Approximate values from a learned model (not first-principles results):

Formula	Symmetry	System	Functional	Remark	Ionisation energy [eV]
InAlSi2S6	I4/mcm	(211) surface	ML-DFT-r2SCAN	-	6.07
AlAgHf2N4	P-3m1	(01-12) surface	ML-DFT-r2SCAN	-	4.64
ZnBe2Se3	Imm2	(011) surface	ML-r²SCAN+rVV10	-	6.14
RuZrF6·5H2O (131) surface	C2, monoclinic	-	ML-r²SCAN+U+rVV10	-	5.37
C14H20N2O2 (101) surface	P21/c, monoclinic	-	ML-r²SCAN+rVV10	-	5.23
Hg3Na2S2Cl4	C2/m	(001) surface	ML-DFT-r2SCAN	-	6.78
AlFeO3 (110) surface	C2/c, monoclinic	-	ML-DFT-r2SCAN	-	6.14
SnRbS4 (012) surface	P21/c, monoclinic	-	ML-DFT-r2SCAN	-	4.82
FeMoO4	P2/c	(001) surface	ML-r²SCAN+U	-	5.78
SiPb3Se2O12 (01-12) surface	P3121, trigonal	-	ML-DFT-r2SCAN	-	6.94
NbScO3 (001) surface	P-1, triclinic	-	ML-r²SCAN+rVV10	-	3.60
AuPdLi2I5 (102) surface	P4/mmm, tetragonal	-	ML-DFT-r2SCAN	-	5.61
RbB4CN3 (001) surface	Cmcm, orthorhombic	-	ML-DFT-r2SCAN	-	1.21
Ta2ZnSr3O9 (01-12) surface	P-3m1, trigonal	-	ML-r²SCAN+rVV10	-	5.90
SrCsCl3 (130) surface	Cmcm, orthorhombic	-	ML-DFT-r2SCAN	-	6.39
LiRb2AsSe4 (100) surface	I-4, tetragonal	-	ML-DFT-r2SCAN	-	5.58
Ir2SnCoBr10 (011) surface	Aea2, orthorhombic	-	ML-DFT-r2SCAN	-	6.26
Ti2HfPbO8 (100) surface	C2/c, monoclinic	-	ML-r²SCAN+rVV10	-	7.63
TaGa3Sr3Si2O14 (01-12) surface	P321, trigonal	-	ML-DFT-r2SCAN	-	6.13
GeTiO4 (001) surface	P21/m, monoclinic	-	ML-r²SCAN+U+rVV10	-	8.47
Ba4CuAlSb4	I222	(001) surface	ML-r²SCAN+rVV10	-	2.64
HgBi2O4 (001) surface	P-1, triclinic	-	ML-DFT-r2SCAN	-	5.44
RhEr2Rb3S6 (10-1) surface	C2/m, monoclinic	-	ML-DFT-r2SCAN	4f levels left out	4.05
BaTe4O9 (201) surface	C2/c, monoclinic	-	ML-DFT-r2SCAN	-	6.02
HoBO3 (-111) surface	P-1, triclinic	-	ML-DFT-r2SCAN	4f levels left out	6.49
TiSr24SiGe5O38 (010) surface	P1, triclinic	-	ML-DFT-r2SCAN	-	3.76
CaSeO3 (001) surface	Pnma, orthorhombic	-	ML-r²SCAN+rVV10	-	6.28
MnP2O6 (10-12) surface	P-31m, trigonal	-	ML-r²SCAN+U	-	6.68
Ag2SiTe2S (010) surface	Cmc21, orthorhombic	-	ML-r²SCAN+rVV10	-	5.28
Cs3CuTe2	R-3c	(11-20) surface	ML-r²SCAN+rVV10	-	2.86
CaBaLiH3O (101) surface	P-1, triclinic	-	ML-DFT-r2SCAN	-	4.28
SnGe2N4 (11-23) surface	R-3, rhombohedral	-	ML-DFT-r2SCAN	-	5.33